Surrogate-model predictions

formula, method, remark, work of separation [J/m²]
film of orthorhombic V6Si5 (011) on Mn5Si3-type Ti5Si3 (10-11), ML-r²SCAN+rVV10, -, 4.14
film of orthorhombic Ni2Si (001) on tetragonal Mo3B2 (201), ML-r²SCAN+rVV10, -, 4.66
Fd-3m HfMo2(111) on P-3m1 Pr2O3(0001), ML-r²SCAN+rVV10, this method failed a lab check: work of separation, 2.09
Pm-3m LaZn(110) on Pm-3m BaNbO3(100), ML-r²SCAN+rVV10, -, 2.42
film of cubic SrO (100) on tetragonal Ba2HfS4 (001), ML-r²SCAN+rVV10, -, 0.68
Fm-3m Pt(100) on P63/mmc ScTe(10-10), ML-r²SCAN+rVV10, -, 2.65
film of trigonal CaI2 (0001) on PbFCl-type NdSF (001), ML-r²SCAN+rVV10, -, 0.17
film of hexagonal HfB2 (11-20) on cubic Fe (100), ML-r²SCAN+rVV10, -, 4.53
Pm-3m HoRh(110) on I41/a SrWO4(101), ML-r²SCAN+rVV10, this method failed a lab check: work of separation, 1.04
film of cubic ZrB12 (100) on TiO2 (112) [I4_1/amd], ML-r²SCAN+rVV10, this method failed a lab check: work of separation, 1.74
film of orthorhombic Nb3B4 (001) on cubic ZnS (110), ML-r²SCAN+rVV10, this method failed a lab check: work of separation, 2.25
film of marcasite-type NiSb2 (010) on MgCu2-type YPt2 (100), ML-r²SCAN+rVV10, -, 2.36
film of cubic CsPbCl3 (110) on hexagonal MoS2 (0001), ML-r²SCAN+rVV10, -, 0.22
film of monoclinic Co2Al9 (001) on cubic TiIr3 (100), ML-r²SCAN+rVV10, -, 7
film of body-centered cubic Mo (100) on rhombohedral B6As (10-11), ML-r²SCAN+rVV10, this method failed a lab check: work of separation, 3.96
film of tetragonal Hf2Si (101) on tetragonal NiSi3P4 (100), ML-r²SCAN+rVV10, this method failed a lab check: work of separation, 3.31
P63/mmc Be(0001) on I4/mcm Ta5Si3(101), ML-r²SCAN+rVV10, -, 3.39
P63/mmc Sr(10-10) on Im-3m Na(100), ML-r²SCAN+rVV10, -, 0.53
film of cubic Ir (100) on tetragonal NbPd3 (101), ML-r²SCAN+rVV10, -, 5.74
film of hexagonal Zr5Ge3 (10-10) on cubic FeS2 (100), ML-r²SCAN+rVV10, this method failed a lab check: work of separation, 2.98
I-42d CuPN2(100) on Fm-3m Cs2TeBr6(111), ML-r²SCAN+rVV10, -, 0.46
P63/mmc Zn(10-10) on Fm-3m LiBr(100), ML-r²SCAN+rVV10, this method failed a lab check: work of separation, 0.34
film of hexagonal Sr (0001) on tetragonal CdSnAs2 (110), ML-r²SCAN+rVV10, this method failed a lab check: work of separation, 1.61
film of β-DyH2 (110) on L12 TmIn3 (110), ML-r²SCAN+rVV10, -, 1.51
film of cubic Rb2Te (111) on zircon-type CaCrO4 (110), ML-r²SCAN+rVV10, -, 0.45
Im-3m Na(100) on Pm-3m Ti3AlC(100), ML-r²SCAN+rVV10, -, 0.94
film of cubic LaB6 (111) on orthorhombic TiGe2 (010), ML-r²SCAN+rVV10, -, 1.6
P-6m2 WC(10-10) on Pa-3 PdAs2(100), ML-r²SCAN+rVV10, -, 2.03
film of hexagonal Re (0001) on B35 CoSn (20-21), ML-r²SCAN+rVV10, -, 3.64
P6/mmm HfB2(0001) on Fm-3m CaTe(100), ML-r²SCAN+rVV10, this method failed a lab check: work of separation, 1.52
film of orthorhombic CsO (010) on hexagonal BN (0001), ML-r²SCAN+rVV10, -, 0.32
Re (0001)/WSi-terminated W5Si3 (110) interface, ML-r²SCAN+rVV10, "this method has passed no lab check, and failed one on pairs that react", 5.04